Estimated by a model fitted to DFT

compound  symmetry  system  method  remark  result
hexagonal lanthanum oxide  -  copper interstitial neighboring substitutional yttrium on the lanthanum site  ML-DFT-HSE06  -  binding energy (Y_La[0] + Cuᵢ[+] ⇌ (Y_La–Cuᵢ)[+], isolated defects minus complex) 0.24 eV
ordered Hf₀.₅Zr₀.₅O₂  Pc, monoclinic  substitutional silicon on the zirconium site neighboring substitutional manganese on the zirconium site, chemically ordered alloy  ML-estimated DFT-HSE06  -  binding energy (Mn_Zr[2+] + Si_Zr[+] ⇌ (Mn_Zr–Si_Zr)[3+], isolated defects minus complex) 0.47 eV
InP (indium phosphide)  -  phosphorus vacancy neighboring substitutional arsenic on the indium site  ML-predicted DFT-HSE06  shallow levels aren't counted  charge-state transition level (+/0) under the CBM 0.24 eV
CaF2  Fm-3m  Mn on Ca's site next to a vacancy of Ca  ML-DFT-HSE06  -  binding energy (Mn_Ca[+] + V_Ca[2−] ⇌ (Mn_Ca–V_Ca)[−], isolated defects minus complex) 1.11 eV
MgO (magnesium oxide)  -  substitutional hafnium on the magnesium site neighboring substitutional aluminum on the magnesium site  ML-estimated DFT-HSE06  shallow levels aren't counted  charge-state transition level (+/0) referenced to the VBM 6.36 eV
zinc blende Si₀.₅Ge₀.₅  -  substitutional phosphorus on the silicon site neighboring substitutional chromium on the germanium site, chemically ordered alloy  estimated DFT-HSE06  -  binding energy (Cr_Ge[0] + P_Si[+] ⇌ (Cr_Ge–P_Si)[+], isolated defects minus complex) 0.42 eV
monoclinic hafnium oxide  -  carbon interstitial neighboring substitutional fluorine on the oxygen site  ML-DFT-HSE06  shallow levels aren't counted  charge-state transition level (−/2−) referenced to the VBM 4.76 eV
YF₃ (yttrium fluoride)  Pnma, orthorhombic  interstitial bismuth (Biᵢ) diffusion, orthorhombic, q=+1  ML-estimated DFT-r2SCAN  -  migration barrier 1.11 eV
β-silicon nitride  P6₃/m, hexagonal  nitrogen vacancy neighboring substitutional lutetium on the silicon site  estimated DFT-HSE06  -  binding energy (Fermi level at the valence band maximum, isolated defects minus complex) 3.02 eV
3C-silicon carbide  F4̄3m, cubic  substitutional nitrogen on the carbon site neighboring substitutional aluminum on the carbon site  ML-predicted DFT-HSE06  shallow levels aren't counted  charge-state transition level (2+/+) referenced to the VBM 0.51 eV
In₂O₃ (indium oxide)  Ia3̄, cubic  interstitial tin (Snᵢ) diffusion, bixbyite, q=+2  ML-DFT-r2SCAN  -  migration barrier 1.37 eV
Si (silicon)  -  substitutional palladium dopant neighboring a substitutional gold dopant  surrogate DFT-HSE06  shallow levels aren't counted  charge-state transition level (+/0) referenced to the VBM 0.33 eV